Machine-learning estimates, not calculations

polar orthorhombic HfO2 (space group No. 29), N replacing O neighboring Sc replacing Hf (NO–ScHf)
functional: ML-estimated HSE
remark: shallow levels aren't counted
ε(3+/2+) − Ev: 1.34 eV

ZrSiO4 (space group No. 141), interstitial vanadium diffusion, zircon-type, charge state +3
functional: ML-estimated r²SCAN
migration barrier: 0.71 eV

alpha-Al2O3, P replacing O neighboring the O self-interstitial (P_{O}–O_{i})
functional: surrogate HSE
binding energy Eb (neutral defects, positive = bound): 1.89 eV

HfZrO4 (space group No. 7), P replacing Zr neighboring an interstitial N atom (P_{Zr}–N_{i}), alloy with ordered site occupancy
functional: ML-predicted HSE
binding energy Eb (P_{Zr}• + N_{i}′ → (P_{Zr}-N_{i})×, positive = bound): 1.33 eV

α-quartz SiO2, Ca replacing Si neighboring an interstitial F atom (Ca_{Si}–F_{i})
functional: surrogate HSE
binding energy Eb (Ca_{Si}′′ + F_{i}′ → (Ca_{Si}-F_{i})′′′, positive = bound): -0.82 eV

zinc-blende InP (space group F-43m), K on In's site next to interstitial Cr
functional: surrogate HSE
binding energy Eb (K_{In}′ + Cr_{i}• → (K_{In}-Cr_{i})×, positive = bound): 1.51 eV

diamond (C), B on a lattice site neighboring an interstitial Cr atom (B_{C}–Cr_{i})
functional: ML-predicted HSE
binding energy Eb (B_{C}′ + Cr_{i}× → (B_{C}-Cr_{i})′, positive = bound): 0.57 eV

cubic Y2O3 (space group No. 206), Zn replacing Y neighboring an interstitial C atom (Zn_{Y}–C_{i})
functional: estimated HSE
binding energy Eb (Zn_{Y}′ + C_{i}•••• → (Zn_{Y}-C_{i})•••, positive = bound): 2.84 eV

fluorite CaF2, interstitial Cu atom neighboring an interstitial Cu atom (Cu_{i}–Cu_{i})
functional: surrogate HSE
remark: shallow levels aren't counted
ε(2+/0) − Ev: 7.04 eV

GeO2 (space group No. 136), interstitial Te diffusion, rutile, charge state +6
functional: ML-r²SCAN
migration barrier: 2.45 eV

monoclinic ZrO2, Mg replacing Zr neighboring an interstitial Ni atom (Mg_{Zr}–Ni_{i})
functional: ML-HSE
binding energy Eb (Mg_{Zr}′′ + Ni_{i}•• → (Mg_{Zr}-Ni_{i})×, positive = bound): 1.7 eV

GaP (space group F-43m), O migration by the interstitial mechanism, zinc-blende, charge -2
functional: estimated r²SCAN
migration barrier: 1.78 eV